Crystal, Symmetry, Method, Electron effective mass [mₑ]
Cs2Na2MgAs2, R-3m, ML-r2SCAN+rVV10, 0.213